Rough figures, taken from calculations and perturbed at random.

In the case of zircon-type hafnium silicate (101)/stannite silver zinc tin sulfide (103), the conduction band discontinuity ΔE_c (positive if higher in HfSiO4) from approximate r2SCAN+rVV10 with HSE06 band edges is 3.6 eV.
With approximate DFT-HSE06, the segregation energy from bulk Al0.5Ga0.5As for interfacial Mg occupying Al or Ga lattice sites in the Al0.5Ga0.5As/GaAs(001) heterostructure (sheet concentration of 1.56×10¹⁴ atoms/cm²) is about -0.07 eV.
The approximate DFT-HSE06 binding energy E_b (> 0 is attractive) for neutral pair from neutral constituents for the (Sc_{Hf}–In_{Hf}) defect complex in monoclinic hafnium dioxide (P21/c) is about 0.15 eV.
Property: migration energy in the (0 0 1) plane; system: interstitial H (H_{i}) diffusion in hexagonal tungsten disulphide (P63/mmc, bulk 2H, q=-1) (remark: r2SCAN's barrier changed by -0.10 eV from the smaller supercell to the larger, so it may not be converged in the cell's size); approximate DFT-HSE06 value: about 0.37 eV.
In approximate DFT-HSE06, the migration energy in the (0 0 1) plane associated with interstitial Zn (Zn_{i}) diffusion in hexagonal tungsten disulphide (P63/mmc, bulk 2H, q=0) is about 0.70 eV.
What does approximate DFT-HSE06 give for the binding energy E_b (> 0 is attractive) for n-type limit, E_F = E_c of the (Ti_{In}–Sn_{In}) defect complex in bixbyite indium sesquioxide (Ia-3)? about -0.1 eV.
The approximate DFT-r2SCAN prediction for the energy barrier for migration along [0 0 1] of As migration by the interstitial mechanism in SnO2 (P42/mnm, rutile, charge +5) is about 1.08 eV.
With exchange and correlation described by approximate r2SCAN+rVV10 with HSE06 band edges, the conduction band discontinuity ΔE_c (positive if higher in Ca4Bi2O) for I4/mmm Ca4Bi2O(001) on P43212 ZnP2(001) is 0.91 eV.
For the valence band discontinuity ΔE_v (positive if higher in Bi2Te3) for In2Se3-tet on Bi2Te3 (remark: this method failed a lab check: barrier for holes), the approximate r2SCAN+rVV10 with HSE06 band edges value is about -0.26 eV.
For the N-terminated tantalum nitride (10−12) (tungsten carbide structure)–thallium(0001) interface, the W_sep expected from approximate r2SCAN+rVV10 is 1.51 J/m².
Our approximate DFT-HSE06 estimate of the metastable transition level ε(+/0) measured from the VBM for the (Si_{Hf}–B_{Si}) defect complex in zircon-type hafnium orthosilicate is 0.11 eV.
The ΔE_seg (bulk reference) for Sb_Ge at the a-Ti0.50(Si,Ge)0.50/Si0.5Ge0.5 contact (plane 4, site 3, 2 Ge + 2 Si neighbours, sample 22), according to approximate HSE06+SOC, is -0.70 eV.
For the tetragonal iron platinum (001)/spinel zinc chromite (100) interface (remark: this method failed a lab check: work of separation), the W_sep expected from approximate r2SCAN+rVV10 is 2.84 J/m².
The approximate PBE0 data give the binding energy E_b (> 0 is attractive) for Al_{Zn}[+] + V_{Ga}[3-] → (Al_{Zn}-V_{Ga})[2-] for Al on Zn's site next to a vacancy of Ga in InGaZnO4 (P2/m, an ordered alloy) (remark: Al_Zn–v_Ga(-2) can rearrange into a lower defect; Al_Zn–v_Ga can rearrange into a lower defect; v_Ga can rearrange into a lower defect) as about 1.56 eV.
In this work, the ΔE_seg (bulk reference) for Sb for Si in plane 3 (site 1, with 4 Si as neighbours) at a contact of amorphous Pt0.50Si0.50 on Si, sample 4 at the approximate HSE06+SOC level is -1.07 eV.
Within the approximate r2SCAN+rVV10 with HSE06 band edges approximation, the conduction band discontinuity ΔE_c (positive if higher in phosphorene) for a vertical phosphorene/cadmium iodide heterostructure of monolayers takes the value about 0.09 eV.
Method: approximate DFT-HSE06; property: solute partitioning energy from silicon into Si0.5Ge0.5; structure: sulfur occupying Ge or Si lattice sites at the interface of Si0.5Ge0.5 on (110)-oriented silicon (sheet concentration of 1.19×10¹⁴ atoms/cm²) (remark: the alloy is an ordered stand-in); value: -0.3 eV.
